In place of calculations or measurements, all entries below give a machine-learned model's estimate of what the named method would yield. Some random noise has been added.

The value we adopt for the surrogate r²SCAN+rVV10 relaxed separation energy per unit area of Cu (111) on orthorhombic perovskite-structured LaScO₃ (100) with an amount of Si equivalent to 0.58 ML where the two meet (remark: this method failed a lab check: a work of adhesion's change between two substrates) is 1.5 J m⁻².
For the TiN (001)/BaO-ended cubic perovskite-structured BaTiO₃ (001) stack with 12.6 C atoms per square nanometre between the layers (remark: not checked against measurements), the work of separation expected from surrogate r2SCAN is about 0.0 J m⁻².
With surrogate r2SCAN, the work of separation (relaxed, with the impurity staying on whichever surface gives the lower energy) for an interface holding a sheet density of 1.2e15 B atoms per cm² between Cu (001) and V-ended 211 MAX-structured V₂AlC (0001) (remark: not checked against measurements) is 3.07 J m⁻².
Q: What is the surrogate r²SCAN+rVV10 relaxed work of adhesion for a layer of Sn (100) on a substrate of HfO₂ (001) (baddeleyite type) with 9.5e14 Zr atoms per square centimetre sandwiched between them (remark: this method failed a lab check: a work of adhesion's change between two substrates)? A: about 2.15 J m⁻².
With exchange and correlation described by surrogate r2SCAN, the relaxed work of separation for the Cr (110)-on-N-ended TaN (11-21) (ε-TaN type) interface carrying B at a dose of 8.6e14 cm^-2 (remark: not checked against measurements) is 3.20 J m⁻².
For the relaxed separation work of W (110) in contact with Mn5Si3-structured Ti₅Si₃ (10-10) across an interface containing an amount of S equivalent to 0.64 ML (remark: not checked against measurements), surrogate r2SCAN yields about 1.02 J m⁻².
Applied to Au (001) on FeSi-structured CoSi (110) with 8.6 Ti atoms per square nanometre trapped beneath the film (remark: not checked against measurements), surrogate r2SCAN gives the work of separation as about 3.18 J m⁻².
For the relaxed work of adhesion for TiSi₂ (001) (C49 type) covered first with H impurities at 1.3e15 cm⁻² and then with Al (001) (remark: not checked against measurements), the surrogate r2SCAN value is 0.68 J m⁻².
Q: What is the surrogate r²SCAN+rVV10 work of separation after relaxation for V (110) on paratellurite-structured TeO₂ (101) with B at a coverage of 0.57 ML where the two meet (remark: this method failed a lab check: a work of adhesion's change between two substrates)? A: 2.9 J m⁻².
With surrogate r²SCAN+rVV10, the work of separation after relaxation for Cu (111)/monoclinic tungsten trioxide-structured WO₃ (010) with 9.0 atoms of F per square nanometre between film and substrate (remark: this method failed a lab check: a work of adhesion's change between two substrates) is 0.8 J m⁻².
With the surrogate r2SCAN functional, the separation energy per unit area (after relaxation, impurity kept on the side that minimizes the energy) for MnP-structured NiGe (111) covered first with 2/3 ML of F and then with Ag (111) (remark: not checked against measurements) works out to 0.5 J m⁻².
Property: relaxed interfacial work of separation; system: an interface holding 2.7 C atoms per square nanometre between Al₃Sc (111) and Zr-ended aluminium diboride-structured ZrB₂ (0001) (remark: not checked against measurements); surrogate r2SCAN value: 3.50 J m⁻².
Density functional theory with surrogate r2SCAN puts the interfacial work of separation for Ga (010) bonded to Al₂O₃ (01-12) (corundum type) with 5.1 atoms of F per square nanometre in between (remark: not checked against measurements) at 1.2 J m⁻².
For the relaxed work of adhesion for anti-CdI2-structured Ta₂C (01-11) coated with Ce (001), with H at 0.90 monolayer coverage at the boundary (remark: not checked against measurements), the surrogate r2SCAN value is 2.66 J m⁻².
Within surrogate r2SCAN, the work of separation after relaxation for a layer of CuAu (101) on a substrate of FeB-structured TiSi (210) with 5.5 atoms/nm² of Cl sandwiched between them (remark: not checked against measurements) comes to 0.0 J m⁻².
Result for the Ti (0001)-on-VSi-ended A15-structured V₃Si (001) interface carrying Cl at an areal density of 6.4 nm^-2 (remark: not checked against measurements), surrogate r2SCAN level, relaxed work of separation (cost per unit area of detaching the film, with the impurity on the more favourable face): 0.7 J m⁻².
The relaxed film-substrate work of separation that surrogate r²SCAN+rVV10 assigns to TiN (001) on M′-fergusonite-structured YTaO₄ (010) with 2.5 Cl atoms per square nanometre where the two meet (remark: this method failed a lab check: a work of adhesion's change between two substrates) is about 0.2 J m⁻².
In the surrogate r²SCAN+rVV10 description of O-ended delafossite-structured PdCoO₂ (0001) covered first with 12.5 atoms/nm² of F and then with Ru (0001) (remark: this method has passed no lab check, and failed one on pairs that react), the relaxed work of separation (impurity left on the energetically preferred surface) is 0.4 J m⁻².
